Estimates, from a fitted model

# ML-estimated band gap energy [electron volts]
Sn0.91Ta0.09O2: 4.1
H2Ho3NaO4: 4.3
CsVH4N2O2: 3.0
K4Be3Se5: 3.4
In2Hf2O7: 4.4
AlS3Cu3: 2.1
La0.95Y0.05H3: 2.0
Mg3Sb1.39Bi0.61: 0.33
Cd2Sb1.7Ta0.3O7: 3.5
V0.3Al0.7PO4: 3.3
Sn0.2In0.8N: 1.0
AgLiSe2: 0.9
Al0.06Ga0.94N (F-43m): 3.3
Ce15Zn3.2B4.8N25: 2.4
AlH3NBr3: 5.5
Rb0.068Tl0.612Ag0.3AlTe2: 1.5
CsZn4Ga5Te12: 1.7
CsHg4Ga4.75In0.25S12: 2.6
Pr0.92Tb0.08CuMo2O8: 2.0
Pb(FeO3)2: 1.0
InAs0.43P0.57 (P6_3mc): 0.9
Rb3SbI0.06Br5.94: 2.6
Ba2Nb2O7: 3.8
Ca2Mg0.2Zn0.8N2: 1.8